Estimates, from a fitted model

For each compound: ML-estimated band-gap energy [electron volts]; ML-estimated linear thermal expansion coefficient [10⁻⁶/K]; ML-estimated elastic modulus [GPa]
FeRhO3, 1.3 8.0 215
Ag2S4Se2SrZr2, 1.4 12.2 67
IO7Ta5, 0.73 8.3 177
ScNiN1.9P0.1, 1.2 9.8 254
Li6O10PdTe2, 2.4 18.5 126
CFNaO2, 6.7 32.8 43.1
Bi0.4Sb1.6O3 [R-3m], 2.9 13.3 65
Tb2Ti2O6.72Ga0.28, 1.9 10.1 212
Cd2O3Se2Y2, 2.3 10.3 91
Ag2HgMoPd2Se7, 0.9 13.9 36.0
HgMn2O9Sb4, 2.3 9.3 55
WSe0.86Te1.14, 0.9 7.7 68
Ge2S6Se, 2.5 18.9 24.8
Al1.99Sm0.01O3, 8.8 6.2 398
Cs2GeS3, 3.3 26.8 17.5
Dy3FeS6, 1.2 10.4 86